Estimated by a model fitted to DFT

According to surrogate HSE06, the first-neighbour pair formed by substitutional Sb on the Ga site and the Ga monovacancy in zinc-blende GaAs has a fixed-charge binding energy for Sb_Ga(+2) + v_Ga(-3) → Sb_Ga–v_Ga(-1) of 1.71 eV.
According to surrogate HSE06, interstitially diffusing Cr in the +6 charge state in polar orthorhombic HfO2 has an energy barrier for diffusion (excluding formation) of 2.45 eV.